Surrogate-model predictions

Formula; Functional; Remark; Work of separation [J/m²]
cubic PbSe(100) on rhombohedral LaCuO2(11-20); estimated r2SCAN+rVV10; -; 0.62
Immm Ti3B4(001) on P63/mmc Be(10-11); estimated r2SCAN+rVV10; -; 3.18
rhombohedral AlF3(10-14) on cubic BaSe(100); estimated r2SCAN+rVV10; -; 0.45
orthorhombic SrNbO3(100) on rhombohedral Ba2NF(10-14); estimated r2SCAN+rVV10; this method failed a lab check: work of separation; 1.57
monoclinic InTaO4(110) on cubic BaTe(100); estimated r2SCAN+rVV10; -; 0.95
monoclinic Ni3Sn4(001) on cubic LaS(100); estimated r2SCAN+rVV10; -; 1.66
WC-type MoP(0001) on tetragonal Cu2CdSnS4(001); estimated r2SCAN+rVV10; this method failed a lab check: work of separation; 3.27
L21 Co2FeAl(110) on hexagonal Zn(0001); estimated r2SCAN+rVV10; -; 2.49
orthorhombic Ti6Ge5(011) on trigonal TiTe2(0001); estimated r2SCAN+rVV10; -; 1.5
Fm-3m HgPo(100) on F-43m BP(110); estimated r2SCAN+rVV10; this method failed a lab check: work of separation; 1.16
cubic ZnS(100) on tetragonal Ba4Sb2O(001); estimated r2SCAN+rVV10; -; 1.56
cubic GaP(110) on perovskite GdScO3(100); estimated r2SCAN+rVV10; -; 1.52
orthorhombic Pt3Ge2(100) on monoclinic YTaO4(010); estimated r2SCAN+rVV10; this method failed a lab check: work of separation; 0.87
hexagonal Zr5Ge3(10-10) on antifluorite Ir2P(100); estimated r2SCAN+rVV10; -; 5.49
fcc Pd(100) on CrB-type NiB(111); estimated r2SCAN+rVV10; -; 4.02
Sn(100)/BaWO4(101) interface; estimated r2SCAN+rVV10; this method failed a lab check: a work of adhesion's change between two substrates; 0.44
D0a TaNi3(010) on cubic GaN(110); estimated r2SCAN+rVV10; this method failed a lab check: work of separation; 3.51
B2 YAg(110) on CsCl-type PrCd(100); estimated r2SCAN+rVV10; -; 1.8
hexagonal BaNiO3(11-20) on orthorhombic BeSiN2(010); estimated r2SCAN+rVV10; -; 1.66
cubic HfW2(100) on orthorhombic TiSi(110); estimated r2SCAN+rVV10; -; 4.33
rhombohedral Ti5Al2C3(0001) on γ′-Cu3Al(100); estimated r2SCAN+rVV10; -; 4.09
fcc Rh(111) on triclinic Te3SeO8(001); estimated r2SCAN+rVV10; this method failed a lab check: work of separation; 0.9
Sr(111) on Mo-ended Mo3Si(110) (A15 structure); estimated r2SCAN+rVV10; this method has passed no lab check, and failed one on pairs that react; 2.26
cubic Cu3Au(111) on cubic MgAg(110); estimated r2SCAN+rVV10; -; 2.6